Estimated by a model fitted to DFT

At the surrogate r²SCAN+rVV10 level, a tetragonal CoPt(100)/hexagonal thulium(0001) junction shows a work of separation of 4.98 J/m².
At the surrogate r²SCAN+rVV10 level, a cubic barium sulfide (100)/hexagonal beryllium oxide (10-10) junction shows a work of separation of 0.97 J/m².
At the surrogate r²SCAN+rVV10 level, a rhombohedral nickel subsulfide (10-11)/L12-ordered CuAu3(100) junction shows a work of separation of 2.08 J/m².
According to surrogate r²SCAN+rVV10, Fm-3m TaC(100) on Amm2 KNbO3(010) (remark: this method failed a lab check: work of separation) has a work of separation of 1.27 J/m².
At the surrogate r²SCAN+rVV10 level, a face-centered cubic rhodium(110)/titanium dioxide (101) (I41/amd) junction (remark: this method failed a lab check: work of separation) shows a work of separation of 1.43 J/m².
At the surrogate r²SCAN+rVV10 level, Pm-3m BaSnO3(100) on Pm-3m BaZrO3(100) shows a work of separation of 3.1 J/m².
At the surrogate r²SCAN+rVV10 level, a cubic ZrRu(100)/tetragonal TaRu(111) junction shows a work of separation of 5.47 J/m².
According to surrogate r²SCAN+rVV10, Pm-3m TbZn(110) on F-43m BeSe(110) (remark: this method failed a lab check: work of separation) has a work of separation of 1.42 J/m².
At the surrogate r²SCAN+rVV10 level, a hexagonal tantalum disilicide (10-11)/cubic trivanadium silicide (100) junction shows a work of separation of 3.99 J/m².
At the surrogate r²SCAN+rVV10 level, a cubic niobium-germanium(111)/orthorhombic FeAl6(001) junction shows a work of separation of 3.87 J/m².
At the surrogate r²SCAN+rVV10 level, calcium(111) on beryllium aluminate (100) (olivine type) (remark: this method failed a lab check: a work of adhesion's change between two substrates) shows a work of separation of 1.99 J/m².
At the surrogate r²SCAN+rVV10 level, a hexagonal tungsten carbide (10-10)/orthorhombic platinum monogermanide (011) junction shows a work of separation of 2.41 J/m².
At the surrogate r²SCAN+rVV10 level, a full-Heusler Co2FeAl(111)/hexagonal ruthenium(0001) junction shows a work of separation of 4.7 J/m².
At the surrogate r²SCAN+rVV10 level, a hexagonal dysprosium(0001)/tetragonal titanium aluminide (001) junction shows a work of separation of 3.13 J/m².
According to surrogate r²SCAN+rVV10, a hexagonal molybdenum monocarbide (10-11)/cubic zinc selenide (110) junction (remark: this method failed a lab check: work of separation) has a work of separation of 1.54 J/m².
According to surrogate r²SCAN+rVV10, a rhombohedral LaCuO2(01-12)/cubic silicon(100) junction has a work of separation of 1.91 J/m².